Provenance: each value below was estimated by a machine-learned model emulating the named method, and none was calculated or measured. Some random noise has been added.

Within ML-predicted hybrid DFT (HSE06), the binding energy for neutral pair from neutral constituents (isolated defects minus complex) for a vacancy of Ge next to interstitial Zn in zinc-blende SiGe (F-43m, an ordered alloy) comes to about 4.3 eV.
For the (F_i–V_Zr) defect complex in ZrSiO4 (zirconium(IV) silicate) (I41/amd, No. 141), we find the ML-predicted hybrid DFT (HSE06) binding energy (> 0 is attractive) for neutral pair from neutral constituents to be 3.8 eV.
When Ni on a lattice site paired with Fe in an interstitial position in α-germanium is treated with ML-predicted hybrid DFT (HSE06), the binding energy of the complex (positive means attraction) for neutral pair from neutral constituents is 1.6 eV.
Our ML-predicted DFT (r2SCAN) estimate of the segregation energy (best interface site versus semiconductor bulk, negative values favour pile-up) for tin at a site normally held by Si at the GdSi/SiGe(110) interface (remark: an idealized interface) is 0.0 eV.
Within ML-predicted hybrid DFT (HSE06), the binding energy Eb (neutral pair from neutral constituents, positive if bound) for a hafnium–tungsten defect pair (Hf_{Si}–Wᵢ) in zincblende SiGe (No. 216, compositionally ordered alloy) comes to 0.93 eV.
The short answer is that the ML-predicted DFT (r2SCAN) segregation energy (negative when the best interface site is more stable than a site inside the semiconductor) for antimony at a site normally held by Ge at the boundary between Ge(111) and a film of Zr (remark: an idealized interface) is -1.2 eV.
Within the ML-predicted DFT (r2SCAN) approximation, the relaxed separation work for the Pd(001)/C-terminated WC(0001) (tungsten carbide structure) boundary decorated with 11.4 sulfur atoms per square nanometre (remark: not checked against measurements) takes the value 1.17 J/m2.
Within the ML-predicted DFT (r2SCAN) approximation, the bulk-to-interface transfer energy (dopant energy at the best interface site minus that in the semiconductor) for the N_Si substitutional defect at the NbGe2 (CrSi2 type)/SiGe(110) interface (remark: an idealized interface) takes the value -2.69 eV.
System: the Hf_i defect trapped by a vacancy whose nearest neighbours include three S in diamond-cubic germanium (No. 227) (remark: all defects neutral); functional: ML-predicted hybrid DFT (HSE06); binding energy of the added interstitial: 3.1 eV.
Here the dopant segregation energy (positive if the dopant prefers the semiconductor interior to every interface site) for the Cr_i defect at the Ge(110) face beneath a layer of Co (remark: an idealized interface) is given by ML-predicted DFT (r2SCAN) as -3.6 eV.
The neutral-interstitial binding energy for an interstitial silver atom attached to the TeV complex in Ge, according to ML-predicted hybrid DFT (HSE06), is 3.56 eV.
